a-GaGeTeSe (atomic ratio Ga:Ge:Te:Se = 46:19:28:7) by ML-r2SCAN+rVV10 (remark: a learned potential made the glass) => Young's modulus E 53 GPa
a-Ta–La–Lu–O (23.8 at.% Ta, 3.7 at.% La, 3 at.% Lu and 69.5 at.% O) by ML-r2SCAN+rVV10 (remark: a learned potential made the glass) => Young's modulus E 89 GPa
amorphous As51Mg22S16Ga11 oxide by ML-r2SCAN+rVV10 (remark: a learned potential made the glass) => Young's modulus E 58 GPa
a-Ta–Ti–Ge–Sc–O (19 at.% Ta, 4.6 at.% Ti, 4.6 at.% Ge, 2.4 at.% Sc and 69.4 at.% O) by ML-r2SCAN+rVV10 (remark: a learned potential made the glass) => Young's modulus E 92 GPa
a-Al–Si–Hf–La–O (24.6 at.% Al, 7.9 at.% Si, 3 at.% Hf, 2.3 at.% La and 62.2 at.% O) by ML-r2SCAN+rVV10 (remark: a learned potential made the glass) => Young's modulus E 122 GPa
a-GeS3 by ML-r2SCAN+rVV10 (remark: a learned potential made the glass) => Young's modulus E 11.7 GPa
a-Al–Hf–Zr–O (18.6 at.% Al, 10.2 at.% Hf, 7.7 at.% Zr and 63.6 at.% O) by ML-r2SCAN+rVV10 (remark: a learned potential made the glass) => Young's modulus E 150 GPa
a-Si–Sr–O–N (30.1 at.% Si, 14.2 at.% Sr, 18.4 at.% O and 37.3 at.% N) by ML-r2SCAN+rVV10 (remark: a learned potential made the glass) => Young's modulus E 116 GPa
a-GeSeS (atomic ratio Ge:Se:S = 31:42:27) by ML-r2SCAN+rVV10 (remark: a learned potential made the glass) => Young's modulus E 16.3 GPa
amorphous Ge37Si33Ca30 oxide by ML-r2SCAN+rVV10 (remark: a learned potential made the glass) => Young's modulus E 66 GPa
a-SiAsSe (atomic ratio Si:As:Se = 24:25:51) by ML-r2SCAN+rVV10 (remark: a learned potential made the glass) => Young's modulus E 15.3 GPa
a-AsS (atomic ratio As:S = 48:52) by ML-r2SCAN+rVV10 (remark: a learned potential made the glass) => Young's modulus E 15.5 GPa
a-InGeS (atomic ratio In:Ge:S = 23:10:67) by ML-r2SCAN+rVV10 (remark: a learned potential made the glass) => Young's modulus E 28.1 GPa
a-Sn–Zr–In–Si–O (11.7 at.% Sn, 10.7 at.% Zr, 6.9 at.% In, 5.2 at.% Si and 65.5 at.% O) by ML-r2SCAN+rVV10 (remark: a learned potential made the glass) => Young's modulus E 115 GPa
a-SiN0.515 (ρ = 2.422 g/cm³) by ML-r2SCAN+rVV10 (remark: a learned potential made the glass) => Young's modulus E 149 GPa
amorphous Ta89Sb11 oxide by ML-r2SCAN+rVV10 (remark: a learned potential made the glass) => Young's modulus E 92 GPa
a-La–Al–Ti–O (25 at.% La, 9.4 at.% Al, 4.7 at.% Ti and 60.9 at.% O) by ML-r2SCAN+rVV10 (remark: a learned potential made the glass) => Young's modulus E 88 GPa
amorphous Si77B15Al4Ca4 oxide by ML-r2SCAN+rVV10 (remark: a learned potential made the glass) => Young's modulus E 59 GPa
FeCoBP amorphous alloy (atomic ratio Fe:Co:B:P = 70:15:9:6) by ML-r2SCAN (remark: a learned potential made the glass; the modulus is about 15% above a fully relaxed glass's) => Young's modulus E 155 GPa
amorphous Sn69Ti23Zn8 oxide by ML-r2SCAN+rVV10 (remark: a learned potential made the glass) => Young's modulus E 125 GPa
a-Si–Hf–B–O–N (20.3 at.% Si, 12.8 at.% Hf, 8.3 at.% B, 18.8 at.% O and 39.9 at.% N) by ML-r2SCAN+rVV10 (remark: a learned potential made the glass) => Young's modulus E 158 GPa
a-Sn–Zn–In–O (26.1 at.% Sn, 5 at.% Zn, 4.7 at.% In and 64.2 at.% O) by ML-r2SCAN+rVV10 (remark: a learned potential made the glass) => Young's modulus E 123 GPa
amorphous N47Si41B12 at 2.854 g/cm³ by ML-r2SCAN+rVV10 (remark: a learned potential made the glass) => Young's modulus E 239 GPa
a-Sn–Zn–Ga–O (21.8 at.% Sn, 13 at.% Zn, 3.4 at.% Ga and 61.8 at.% O) by ML-r2SCAN+rVV10 (remark: a learned potential made the glass) => Young's modulus E 120 GPa
a-Si–Ba–B–O (25 at.% Si, 6.2 at.% Ba, 5.1 at.% B and 63.8 at.% O) by ML-r2SCAN+rVV10 (remark: a learned potential made the glass) => Young's modulus E 50.4 GPa
a-Hf–In–W–O (24.2 at.% Hf, 6.7 at.% In, 2.7 at.% W and 66.4 at.% O) by ML-r2SCAN+rVV10 (remark: a learned potential made the glass) => Young's modulus E 128 GPa
a-BN:H (47 at.% B, 32 at.% N and 21 at.% H, ρ = 2.021 g/cm³) by ML-r2SCAN+rVV10 (remark: a learned potential made the glass) => Young's modulus E 160 GPa
a-Ti–Y–Mg–O (21.1 at.% Ti, 10 at.% Y, 5.9 at.% Mg and 63 at.% O) by ML-r2SCAN+rVV10 (remark: a learned potential made the glass) => Young's modulus E 122 GPa
a-InGeTe (atomic ratio In:Ge:Te = 11:34:55) by ML-r2SCAN+rVV10 (remark: a learned potential made the glass) => Young's modulus E 27.6 GPa
amorphous Si62B31Al7 oxynitride with 42% N by ML-r2SCAN+rVV10 (remark: a learned potential made the glass) => Young's modulus E 116 GPa
ZrAlGeSb amorphous alloy (atomic ratio Zr:Al:Ge:Sb = 63:5:16:16) by ML-r2SCAN+rVV10 (remark: a learned potential made the glass) => Young's modulus E 106 GPa
a-Si–Ge–Nb–Ga–O (21.3 at.% Si, 5.3 at.% Ge, 3.7 at.% Nb, 3 at.% Ga and 66.8 at.% O) by ML-r2SCAN+rVV10 (remark: a learned potential made the glass) => Young's modulus E 57 GPa